Machine-learning estimates, not calculations

## m-HfO2, pair made of a W atom occupying a Hf lattice site and an interstitial vanadium atom
estimated HSE results
binding energy (positive if they attract) (W_Hf(-1) + vanadium_i(0) → W_Hf–vanadium_i(-1)): 1.18 eV

## GaN, pair made of a S atom occupying a N lattice site and a W atom occupying a Ga lattice site (SN–WGa)
ML-estimated HSE results
binding energy (positive if they attract) (S_N(+1) + W_Ga(+2) → S_N–W_Ga(+3)): -1.2 eV

## 4H-SiC, pair made of a F atom occupying a Si lattice site and a Sc atom occupying a Si lattice site (FSi–ScSi)
ML-HSE results
binding energy (positive if they attract) (F_Si(+2) + Sc_Si(0) → F_Si–Sc_Si(+2)): 1.77 eV